Output of a DFT surrogate for real and hypothetical materials

With ML-r²SCAN+rVV10 and r²SCAN, we obtain for Er4Mo6O9S7Te2 (P3m1) a highest figure of merit for piezoelectric energy harvesting of 0.16 GPa.
Calculations on Ba_{Cs} in AsBiCs2Yb2 (P4mm) with ML-DD-RSH-CAM (remark: further charges may be stable) yield a (1+/0) defect level below the bottom of the conduction band of 0.19 eV.
With ML-DFT (r2SCAN), we obtain for La4NiYZn4 (Fmmm) a width of the hyperbolic frequency range of 0.000 eV.
With ML-DFT (r2SCAN), we obtain for MgRhSi2 (Cmcm) an ε2^inter(0.5 eV) of 26.4.